{"compound": "CdRb3B5O10", "space_group": "P21/c", "method": "ML-PBE0", "static relative permittivity": 6.00}
{"compound": "SrLaNS", "space_group": "R3m", "method": "ML-r2SCAN meta-GGA", "static relative permittivity": 25.8}
{"compound": "BeCu2SiSb2S2", "space_group": "C2", "method": "ML-r2SCAN meta-GGA", "static relative permittivity": 13.1}
{"compound": "C16H12O", "space_group": "P-1", "method": "ML-r2SCAN meta-GGA", "static relative permittivity": 3.92}